Calculated results with some random noise added

Q: What does approximate HSE06 give for the Ba_Hf substitutional defect in the first coordination shell of W on the Hf sublattice in monoclinic HfO2 (remark: some electrons of Ba_Hf–W_Hf(-3) may be the host's own)?
A: The charge-conserving binding energy for Ba_Hf(-2) + W_Hf(-1) → Ba_Hf–W_Hf(-3) is -0.34 eV.

Q: What does approximate HSE06 give for fluorine in place of one nitrogen atom next to a fluorine atom at an interstitial site in wurtzite GaN (remark: F_i can rearrange into a lower defect)?
A: The binding energy with the Fermi level at the valence band's top is 1.4 eV.

Task: estimate the approximate HSE06 result for a nearest-neighbor pair of O at a N site and C replacing a N atom in orthorhombic Si2N2O (remark: C_N–O_N(0) has rearranged away from the named sites).
Answer: binding energy of the 0 complex 1.43 eV

Task: estimate the approximate HSE06 result for the first-neighbour pair formed by F at a site normally held by O and substitutional As on the Si site in alpha-quartz SiO2 in P3221.
Answer: defect-pair binding energy for As_Si(-1) + F_O(+1) → As_Si–F_O(0) 4.31 eV

Q: What does approximate HSE06 give for C on Si's site next to Te on Si's site in silicon?
A: The charge-conserving binding energy for C_Si(0) + Te_Si(+1) → C_Si–Te_Si(+1) is 1.13 eV.

Q: What does approximate HSE06 give for the 1NN complex of a single N atom replacing O with the F interstitial in monoclinic ZrO2 (remark: N_O–F_i can rearrange into a lower defect; F_i can rearrange into a lower defect)?
A: The Fermi-level-dependent binding energy at mid-gap is 0.05 eV.

Task: estimate the approximate HSE06 result for Cl on O's site next to a vacancy of Cu in cuprite Cu2O (remark: the host may rearrange around v_Cu(0)).
Answer: equilibrium binding energy at the valence band's top 1.5 eV

Task: estimate the approximate HSE06 result for Ga at an In site paired with an O atom at an interstitial site in bixbyite In2O3.
Answer: binding energy for E_F pinned at the host's own trapped hole's level 0.13 eV

Task: estimate the approximate HSE06 result for the Ca_Al-Y_Al pair in wurtzite AlN.
Answer: charge-neutral pair binding energy 0.45 eV

Q: What does approximate HSE06 give for a single H interstitial in the first coordination shell of an extra H atom between lattice sites in hexagonal La2O3 in P-3m1?
A: The binding energy of the pair in charge state +2 is 0.25 eV.

Task: estimate the approximate HSE06 result for Ga on Si's site next to Si on C's site in 4H-SiC in P63mc (remark: Ga_Si–Si_C(+1) can rearrange into a lower defect; Ga_Si–Si_C can rearrange into a lower defect).
Answer: binding energy (positive if they attract) (Ga_Si(0) + Si_C(+1) → Ga_Si–Si_C(+1)) 1.15 eV

Q: What does approximate HSE06 give for Mg on Ga's site next to interstitial H in zinc-blende GaAs?
A: The binding energy for all-neutral constituents is 1.92 eV.

Q: What does approximate HSE06 give for the Ga_Hf-Si_Hf complex in HfZrO4 in Pc (an ordered alloy)?
A: The neutral-state association energy is 1 eV.

Q: What does approximate HSE06 give for the P_Si-H_i pair in hafnon (HfSiO4)?
A: The fixed-charge binding energy (q = +2) is -0.39 eV.

Q: What does approximate HSE06 give for a complex of one Ge atom in place of a host Al atom and Cl on the O sublattice at nearest-neighbour separation in alpha-Al2O3?
A: The binding energy of the -1 complex is 1.96 eV.